{"formula": "In4GeS3", "sg": "I4/mmm", "case": "paired In-on-Ge and Ge-on-In antisites, charge: 0", "xc": "ML-DFT-r2SCAN", "E_f (close antisite pair) [eV]": 0.44}
{"formula": "DyY2Ge3S3", "sg": "R-3m", "case": "paired S-on-Ge and Ge-on-S antisites, charge: 0", "xc": "ML-DFT-r2SCAN", "E_f (close antisite pair) [eV]": 2.23}
{"formula": "Ca3Al2O6", "sg": "R-3c", "case": "Ca and Al on each other's sites, charge: 0", "xc": "ML-DFT-r2SCAN", "E_f (close antisite pair) [eV]": 3.20}
{"formula": "Ca2Cu2Te3", "sg": "R-3m", "case": "paired Cu-on-Te and Te-on-Cu antisites, charge: 0", "xc": "ML-r2SCAN+rVV10", "E_f (close antisite pair) [eV]": 4.39}
{"formula": "Cr9CoNi3Bi3", "sg": "Fdd2", "case": "Ni and Cr on each other's sites, charge: 0", "xc": "ML-DFT-r2SCAN", "E_f (close antisite pair) [eV]": 0.28}
{"formula": "Sr2Nb2O7", "sg": "Cmcm", "case": "paired Sr-on-Nb and Nb-on-Sr antisites, charge: 0", "xc": "ML-DFT-r2SCAN", "E_f (close antisite pair) [eV]": 3.66}
{"formula": "La3BiN", "sg": "Pm-3m", "case": "paired Bi-on-La and La-on-Bi antisites, charge: 0", "xc": "ML-DFT-r2SCAN", "E_f (close antisite pair) [eV]": 4.65}
{"formula": "CsPrS2", "sg": "R-3m", "case": "paired Pr-on-Cs and Cs-on-Pr antisites, charge: 0", "xc": "ML-DFT-r2SCAN", "E_f (close antisite pair) [eV]": 2.97}
{"formula": "AgAlO2", "sg": "R-3m", "case": "paired Ag-on-Al and Al-on-Ag antisites, charge: 0", "xc": "ML-DFT-r2SCAN", "E_f (close antisite pair) [eV]": 7.73}
{"formula": "Y3HfSb2", "sg": "Ibam", "case": "Hf and Y on each other's sites, charge: 0", "xc": "ML-r2SCAN+rVV10", "E_f (close antisite pair) [eV]": 0.71}
{"formula": "AgFeSi", "sg": "P-62m", "case": "paired Fe-on-Ag and Ag-on-Fe antisites, charge: 0", "xc": "ML-DFT-r2SCAN", "E_f (close antisite pair) [eV]": 0.62}
{"formula": "Na3P3O9·6H2O", "sg": "P-1", "case": "paired P-on-Na and Na-on-P antisites, charge: 0", "xc": "ML-DFT-r2SCAN", "E_f (close antisite pair) [eV]": 5.50}
{"formula": "MnPd6Cu2", "sg": "C2/m", "case": "paired Mn-on-Cu and Cu-on-Mn antisites, charge: 0", "xc": "ML-DFT-r2SCAN", "E_f (close antisite pair) [eV]": 0.03}
{"formula": "Ca3GaGe3As9", "sg": "P2", "case": "paired Ca-on-As and As-on-Ca antisites, charge: 0", "xc": "ML-DFT-r2SCAN", "E_f (close antisite pair) [eV]": 2.29}
{"formula": "Rh2FeGa", "sg": "P4/mmm", "case": "paired Rh-on-Fe and Fe-on-Rh antisites, charge: 0", "xc": "ML-DFT-r2SCAN", "E_f (close antisite pair) [eV]": 0.89}
{"formula": "CuTeS", "sg": "P2_13", "case": "paired Te-on-Cu and Cu-on-Te antisites, charge: 0", "xc": "ML-DFT-r2SCAN", "E_f (close antisite pair) [eV]": 1.90}
{"formula": "RhGa2", "sg": "Cmcm", "case": "Ga and Rh on each other's sites, charge: 0", "xc": "ML-DFT-r2SCAN", "E_f (close antisite pair) [eV]": 1.85}
{"formula": "C6H11NO2", "sg": "P-1", "case": "paired H-on-N and N-on-H antisites, charge: 0", "xc": "ML-DFT-r2SCAN", "E_f (close antisite pair) [eV]": 1.18}
{"formula": "ErMgAu", "sg": "P-62m", "case": "paired Mg-on-Au and Au-on-Mg antisites, charge: 0", "xc": "ML-DFT-r2SCAN", "E_f (close antisite pair) [eV]": 1.35}
{"formula": "CaAgTaS4", "sg": "Cmcm", "case": "Ta and Ag on each other's sites, charge: 0", "xc": "ML-r2SCAN+rVV10", "E_f (close antisite pair) [eV]": 3.47}
{"formula": "La12Ti10Al3Cu12Pt3", "sg": "R-3m", "case": "paired Al-on-Pt and Pt-on-Al antisites, charge: 0", "xc": "ML-DFT-r2SCAN", "E_f (close antisite pair) [eV]": 0.54}
{"formula": "Ti2Mg3", "sg": "Cmce", "case": "paired Mg-on-Ti and Ti-on-Mg antisites, charge: 0", "xc": "ML-DFT-r2SCAN", "E_f (close antisite pair) [eV]": 0.71}
{"formula": "Ni3Mg7", "sg": "Im-3m", "case": "Mg and Ni on each other's sites, charge: 0", "xc": "ML-DFT-r2SCAN", "E_f (close antisite pair) [eV]": 1.49}
{"formula": "K2Sr8Te9", "sg": "R-3m", "case": "paired Sr-on-K and K-on-Sr antisites, charge: 0", "xc": "ML-DFT-r2SCAN", "E_f (close antisite pair) [eV]": 0.08}
{"formula": "CoPt7", "sg": "P-6m2", "case": "paired Co-on-Pt and Pt-on-Co antisites, charge: 0", "xc": "ML-DFT-r2SCAN", "E_f (close antisite pair) [eV]": 0.08}
{"formula": "Mg4Au6O12S", "sg": "P-1", "case": "paired O-on-S and S-on-O antisites, charge: 0", "xc": "ML-DFT-r2SCAN", "E_f (close antisite pair) [eV]": 9.57}
{"formula": "NbC", "sg": "P-6m2", "case": "paired C-on-Nb and Nb-on-C antisites, charge: 0", "xc": "ML-DFT-r2SCAN", "E_f (close antisite pair) [eV]": 14.42}
{"formula": "FeRh6Ir", "sg": "P4/mmm", "case": "Rh and Ir on each other's sites, charge: 0", "xc": "ML-DFT-r2SCAN", "E_f (close antisite pair) [eV]": -0.15}
{"formula": "HfNi5", "sg": "I213", "case": "Ni and Hf on each other's sites, charge: 0", "xc": "ML-DFT-r2SCAN", "E_f (close antisite pair) [eV]": 2.35}
{"formula": "SrAl2N2", "sg": "P-3m1", "case": "Al and N on each other's sites, charge: 0", "xc": "ML-DFT-r2SCAN", "E_f (close antisite pair) [eV]": 7.74}
{"formula": "spinel CdRh2O4", "case": "paired Rh-on-Cd and Cd-on-Rh antisites, charge: 0", "xc": "ML-DFT-r2SCAN", "E_f (close antisite pair) [eV]": 2.07}
{"formula": "CdAsP", "sg": "P4_12_12", "case": "paired As-on-Cd and Cd-on-As antisites, charge: 0", "xc": "ML-r2SCAN+rVV10", "E_f (close antisite pair) [eV]": 2.32}